# Approximate values from a learned model for real and hypothetical materials

When Er5Mg2Pd2Te2 (space group Imm2) is calculated with ML-DFT-r2SCAN, the elastic modulus (E) is 74 GPa. We ran ML-r2SCAN+rVV10 with HSE06 band edges on Pnma Co2Si(001) on top of R-3c TeO3(10-11) (remark: this method failed a lab check) and found that its Schottky barrier height for holes is 3.4 eV. When N_O in CaZn3O4 (space group Cm, monoclinic) is calculated with ML-r2SCAN with HSE06 band edges (remark: further charges may be stable), the trap depth Ec − Et (+1/0) is 2.2 eV. When Li2AuSn (space group P4/mmm, tetragonal) is calculated with ML-DFT-r2SCAN, the ratio of bulk modulus to shear modulus is 2.5. When Mn2SiV3(SbO4)6 (space group P1) is calculated with ML-r2SCAN+U, the volume scaling exponent of the magnetic moment is 0.1. When U2Ti4Ni12AgP8 (space group P63mc, hexagonal) is calculated with ML-DFT-r2SCAN, the cv at 298 K is 0.35 J g⁻¹ K⁻¹. We ran ML-DFT-r2SCAN on Hf3Co2Pt3 (space group P-62m, hexagonal) (remark: probably metallic, and in good metals electrons carry most of the heat) and found that its amorphous limit of the lattice thermal conductivity is 0.76 W/(m·K). We ran ML-r2SCAN+U on Mn2O3F (space group Amm2) (at 300 K) and found that its four-phonon share of heat-carrying phonon scattering in per cent is 7.